Approximate values from a learned model for known or invented materials (not first-principles results)

ML-r²SCAN+rVV10 run on Pmmn Cu3Sn(100) on R3m Sb2TeSe2(0001), fit 2 (remark: this method failed a lab check) finished: interface separation energy = 0.48 J/m^2